Co3Te2Se (F-43m, cubic); ML-HSE06 with spin-orbit coupling where it matters, over all directions; electron effective mass m*: 1.10 m0
Rb2CoTc2OF14 (P-1); ML-r2SCAN+U+rVV10; electron effective mass m*: 30 m0
Ba5Hg2Te4As6S18 (C2/c, monoclinic); ML-r2SCAN+rVV10; electron effective mass m*: 1.02 m0
ordered Na0.5Li0.5BiTeO (I41/amd, tetragonal); ML-r2SCAN; electron effective mass m*: 0.173 m0
ordered CsMg0.5Cd0.5P (P-4m2, tetragonal); ML-r2SCAN+rVV10; electron effective mass m*: 0.244 m0
Al2SiO2N2 (P4122, tetragonal); ML-r2SCAN; electron effective mass m*: 0.42 m0
Be2PdI6 (Fddd, orthorhombic); ML-r2SCAN; electron effective mass m*: 3.2 m0
Bi4MnS7 (C2/m, monoclinic); ML-r2SCAN; electron effective mass m*: 0.28 m0
Na2RuSbO6 (R-3); ML-r2SCAN; electron effective mass m*: 2.30 m0
Cs12K4BaBe3Sb8 (C2221, orthorhombic); ML-r2SCAN+rVV10; electron effective mass m*: 0.46 m0
C26H30F4O9 (C2, monoclinic); ML-r2SCAN+rVV10; electron effective mass m*: 11.3 m0
Dy4O4(BO3)Cl (P21/c, monoclinic); ML-r2SCAN; electron effective mass m*: 2.75 m0
C10H10N6O (C2/c); ML-r2SCAN+rVV10; electron effective mass m*: 5.6 m0
Sn(SCN)F (Cm); ML-r2SCAN+rVV10; electron effective mass m*: 1.02 m0
CaZnMgF7 (P21/c, monoclinic); ML-r2SCAN+U; electron effective mass m*: 13.6 m0
PbSn2Cl6 (Pmna, orthorhombic); ML-r2SCAN+rVV10; electron effective mass m*: 0.82 m0
CsCrP14H12Se7 (P-1, triclinic); ML-r2SCAN+rVV10; electron effective mass m*: 5.6 m0
BaGa2(P2O7)2 (R-3m, rhombohedral); ML-r2SCAN; electron effective mass m*: 0.51 m0
TlCuZrTe2Se (Cmcm, orthorhombic); ML-r2SCAN+rVV10; electron effective mass m*: 0.51 m0
Li7I8 (C2, monoclinic); ML-r2SCAN+rVV10; electron effective mass m*: 2.58 m0
KGa(TiO3)2 (R-3, rhombohedral); ML-r2SCAN+U; electron effective mass m*: 4.8 m0
ZnBeSe2 (Pna21, orthorhombic); ML-r2SCAN; electron effective mass m*: 0.227 m0
LiVPO4 (Cmcm, orthorhombic); ML-r2SCAN+U; electron effective mass m*: 1.16 m0
Sr2HgBr6 (P-3, trigonal); ML-r2SCAN+rVV10; electron effective mass m*: 0.51 m0